# Values estimated by a neural network for real and hypothetical materials (not simulated directly)

According to ML-r2SCAN with HSE06 band edges, the point defect Mg_Ga in ordered AgGaSe₁.₅S₀.₅ (#5) (under the most favorable growth conditions for the defect) (remark: further charges may be stable) has a formation energy ΔEf with the Fermi level at the center of the bandgap of 0.5 eV.

At the ML model of the study of a defect (r2SCAN+rVV10, against HSE06's band edges) level, the point defect Clᵢ in ordered ZnTe₀.₇₅Se₀.₂₅ (#215) (remark: further charges may be stable) shows a defect formation energy E_f (EF at midgap, most favorable chemical potentials) of 2.3 eV.

At the ML model of the study of a defect (r2SCAN, against HSE06's band edges) level, the point defect Hᵢ in BaYbCu₄Te₄ (#2) (remark: further charges may be stable) shows a defect formation energy E_f (EF at midgap, most favorable chemical potentials) of 1.2 eV.

At the ML-r2SCAN with HSE06 band edges level, a vanadium substitutional on Y in BaY₂Si₂O₇F₂ (#2) (under the most favorable growth conditions for the defect) (remark: further charges may be stable) shows a formation energy ΔEf with the Fermi level at the center of the bandgap of 1.2 eV.

At the ML-r2SCAN+rVV10 with HSE06 band edges level, the point defect v_Dy in DyCu₃S₃ (#148) (under the most favorable growth conditions for the defect) (remark: further charges may be stable) shows a formation energy ΔEf with the Fermi level at the center of the bandgap of 0.1 eV.

According to ML-r2SCAN+rVV10 with HSE06 band edges, the point defect Hg_In in BaHgInTe₃ (#8) (under the most favorable growth conditions for the defect) (remark: further charges may be stable) has a formation energy ΔEf with the Fermi level at the center of the bandgap of 0.1 eV.

At the ML-r2SCAN with HSE06 band edges level, the point defect v_F in HoMoO₄F (#14) (under the most favorable growth conditions for the defect) (remark: further charges may be stable) shows a formation energy ΔEf with the Fermi level at the center of the bandgap of -0.6 eV.

According to ML-r2SCAN with HSE06 band edges, the point defect Te_Ge in Mg₆GeO₈ (#225) (under the most favorable growth conditions for the defect) (remark: further charges may be stable) has a formation energy ΔEf with the Fermi level at the center of the bandgap of 2.7 eV.

At the ML-r2SCAN+rVV10 with HSE06 band edges level, the point defect Oᵢ in Ag₃TaS₄ (#215) (under the most favorable growth conditions for the defect) (remark: further charges may be stable) shows a formation energy ΔEf with the Fermi level at the center of the bandgap of 2.2 eV.

At the ML model of the study of a defect (r2SCAN, against HSE06's band edges) level, the point defect Nb_Mo in molybdic anhydride (#14) (remark: further charges may be stable) shows a defect formation energy E_f (EF at midgap, most favorable chemical potentials) of 2.0 eV.

According to ML-r2SCAN with HSE06 band edges, the point defect Zr_Ca in Sr₂CaO₃ (#164) (under the most favorable growth conditions for the defect) (remark: further charges may be stable) has a formation energy ΔEf with the Fermi level at the center of the bandgap of -2.2 eV.

At the ML-r2SCAN+rVV10 with HSE06 band edges level, the point defect Li_Cd in ordered Hg₀.₁₂₅Cd₀.₈₇₅Te (#216) (under the most favorable growth conditions for the defect) (remark: further charges may be stable) shows a formation energy ΔEf with the Fermi level at the center of the bandgap of 0.2 eV.